Learned estimates of DFT results for materials that may not exist (not calculations).

| compound | symmetry | theory | vibrational free energy (1000 K) [meV/atom] |
|---|---|---|---|
| La2IrGa | Fm-3m | ML-DFT (r2SCAN) | -566 |